# Estimates from a network trained on simulations

Al4 Au1 Pt1 Sc2 (space group No. 38) by ML-r2SCAN -> interband ε2 (2 eV) 22.6
MgPd4Zn2Sn (space group P4/mmm) by ML-r2SCAN -> interband ε2 (2 eV) 4.16
Au2 Ho1 (space group No. 139) by ML-r2SCAN -> interband ε2 (2 eV) 21.1
Nb2 Pt1 Ru1 Sr4 (space group No. 166) by ML-r2SCAN -> interband ε2 (2 eV) 12.7
Al3 Pd2 Ti1 (space group No. 166) by ML-r2SCAN -> interband ε2 (2 eV) 17.3
Al1 Rh1 Si1 Sn3 (space group No. 99) by ML-r2SCAN -> interband ε2 (2 eV) 29.1
Ag2 Cu2 In1 Sc1 (space group No. 121) by ML-r2SCAN -> interband ε2 (2 eV) 18.5
SrRu2Al2 (space group P4/nmm) by ML-r2SCAN -> interband ε2 (2 eV) 18.8
Co1 La3 Zn1 (space group No. 12) by ML-r2SCAN -> interband ε2 (2 eV) 23.3
Al2 La1 Zn4 (space group No. 47) by ML-r2SCAN -> interband ε2 (2 eV) 31.2
AlZn8Ga2Au (space group P-31m) by ML-r2SCAN -> interband ε2 (2 eV) 24.2
C4 Co3 Cu9 Ge1 Ti1 (space group No. 146) by ML-r2SCAN -> interband ε2 (2 eV) 20.4